Estimates, from a fitted model

# ML-estimated C12 [GPa]; ML-estimated thermal conductivity [W/(m K)]; ML-estimated bulk modulus [gigapascals]; ML-estimated formation enthalpy [eV atom⁻¹]; ML-estimated elastic modulus [GPa]
Cu0.95Au0.05 | 123 271 146 -0.01 132
Sr(HO)2 | 29.1 8.1 31.8 -2.01 48.4
La3Lu29B10Si4 | 36.7 2.98 69 -0.41 102
Mg0.99Mn0.01O2H2 | 42.6 15.7 40.8 -1.92 88
selenium hexafluoride (Im-3m, #229) | 3.03 1.47 6.0 -1.59 9.8
KCaF3 | 22.8 4.44 50 -3.74 70
Cd2Ge | 38.1 12.1 59 0.01 66
BaCsF3 | 23.2 1.55 36.6 -3.64 42.0
EuZn6 | 42.2 21.4 67 -0.29 105
FeY0.65Ge0.35 | 63 2.86 113 -0.42 149
Co0.91H2Ru0.09O2 | 58 3.99 59 -1.12 78
Ca2SO5 | 47.5 2.31 67 -2.72 78
TaC0.8415N0.1485 (Fm-3m) | 159 39.4 349 -0.78 494
Hf0.95Zr0.05Ge1.97 | 74 10.8 123 -0.58 183
Cs2Si3 | 11.5 1.16 17.8 -0.17 25.9
Cr5B2As | 87 12.5 193 -0.35 319